Compound, Space group, Case, Theory, Remark, Result
CuBa2O3, "Immm, orthorhombic", "(001) surface plane, from the bulk band edges", ML-DFT (r2SCAN), -, ionization energy 2.14 eV
VO5Nb, "Cc, monoclinic", (101) surface plane, ML-DFT (r2SCAN), -, E_surf 0.71 J/m²
Mn3Ta7ScGe16, "Pbca, orthorhombic", -, ML-DFT (r2SCAN), -, electron-phonon resistivity at 300 K 98 micro-ohm cm
BaGa4O7, Pmn21, interstitial O, ML-DD-RSH-CAM, further charges may be stable, (1+/0) CTL above the VBM 2.88 eV
NiMg3O4, "Cmcm, orthorhombic", Ni_i, "an ML model of the study of a defect (r2SCAN, against HSE06's band edges)", further charges may be stable, mid-gap defect formation energy in the most favourable chemical-potential limit 5.62 eV
IrCrV14, "P-62m, hexagonal", -, ML-DFT (r2SCAN), -, plasma frequency 4.42 eV
SnCu2ZnO6, "Cmmm, orthorhombic", -, ML-DFT (r2SCAN), -, estimated energy gap 0.33 eV
Cu4Y8SrBa3O20, "Pm, monoclinic", -, ML-DFT (r2SCAN), -, valence-band hole effective mass 6.5 m0
Be dissolved in Ti at 900 K, -, -, ML-DFT (r2SCAN), -, GB segregation free energy -0.38 eV
Sr2AgB2O6, "Pc, monoclinic", -, ML-hybrid DFT (HSE06), -, estimated energy gap 1.73 eV
W6ON5, "C2/m, monoclinic", (10-1) surface plane, ML-DFT (r2SCAN), -, E_surf 1.82 J/m²
amorphous (TeO2)0.883(B2O3)0.117, -, -, ML-DFT (r2SCAN), a learned potential made the glass, static dielectric constant 19.7
Ga4Zr2Ti, "I4/mmm, tetragonal", -, ML-DFT (r2SCAN), -, plasma frequency 3.66 eV
Y4NbN5, C2/m, (51-2) surface, ML-DFT (r2SCAN), -, WF 1.76 eV
Mn2S3, C2/m, -, ML-DFT (r2SCAN), -, plasma frequency 1.99 eV
film of fcc Al (100) on hexagonal InGaO3 (0001), -, -, ML-r2SCAN+rVV10 with HSE06 band edges, this method failed a lab check, Schottky barrier to the conduction band -0.45 eV
interface of PbSnO3 with CaSnO3 on LSAT(001), -, -, an ML model of a dielectric-dependent hybrid+SOC, this method failed a lab check, conduction-band edge of CaSnO3 above that of PbSnO3 0.75 eV
amorphous Ge9Si7Ga9Te75, -, -, an ML model of a learned potential, -, dens. 5.17 g/cm^3
interface of Ga0.125Al0.875As with Ga0.5625In0.4375P on In0.375Al0.625As(001), -, -, ML-HSE06+SOC, this method failed a lab check, valence-band edge of Al0.875Ga0.125As above that of In0.4375Ga0.5625P -0.08 eV
"mullite-type Bi2Al4O9 (001) on an orthorhombic BaTiO3 (100) substrate, coincidence cell 3", -, -, ML-r2SCAN+rVV10 with HSE06 band edges, -, valence-band edge of Bi2Al4O9 above that of BaTiO3 0.41 eV
CrN2, "P6_3/mmc, hexagonal", -, ML-DFT (r2SCAN), -, electronic contribution to the dielectric constant from r2SCAN 24.9
C4H4Li2O6, "P2_1/c, monoclinic", -, ML-r2SCAN+rVV10, -, shear modulus 17.4 GPa
amorphous Ga12Ge18Te56Se14, -, -, ML-r2SCAN+D3, a learned potential made the glass, estimated E_g excluding tail states 1.04 eV
R-3m RbYS2(11-20) on Pnma Sb2Se3(100), -, -, ML-r2SCAN+rVV10, this method failed a lab check, work of interfacial separation 0.39 J/m²